# Properties predicted by machine learning for known or invented materials (not first-principles results)

ML-r²SCAN run on LaNi2Ge (P63/mmc) finished: ρλ product along the best axis = 9.4 ×10⁻¹⁶ Ω m²
ML-r²SCAN run on Zr2Cu3Ga4 (Cmce) finished: electronic DOS at the Fermi energy = 0.357 per eV per atom
ML-r²SCAN run on CaAu2Ga5 (C2/m) finished: Im ε_inter at ħω = 1.25 eV = 42.2
ML-r²SCAN run on AgLi2AsO4 (Pmn21) finished: strongest infrared line wavenumber = 750 cm^-1
ML-r²SCAN run on Sn3MgTa2O9 (P-3m1) finished: in-plane (ab) hole effective mass = 0.91 m0
ML-r²SCAN run on MgTa3S6 (P6322) finished: Im ε_inter at ħω = 1.5 eV = 0.314
ML-r²SCAN run on V5Si (Cmmm) finished: shear wave velocity = 3.46 km/s
ML-r²SCAN run on Au3Al (P4/mmm) finished: 33 component of the elastic stiffness tensor in Voigt notation = 168 GPa
ML-r²SCAN run on Sr9Zn4Ga3Sn13Ir6 (Immm) finished: ⟨ε2^inter⟩ (800–2500 nm) = 27.0
ML-r²SCAN run on MnPdP4 (P2/m) finished: cohesive energy including spin-orbit coupling = 3.91 eV atom⁻¹
ML-r²SCAN+rVV10 with HSE06 band edges run on BN(100) (F-43m) on InF3(01-12) (R-3c) finished: conduction band offset (film relative to the substrate) = 3.48 eV
ML-r²SCAN shifted to the HSE06 gap run on Rb2Ni3Se4 (Fmmm) finished: long-wavelength birefringence = 0.183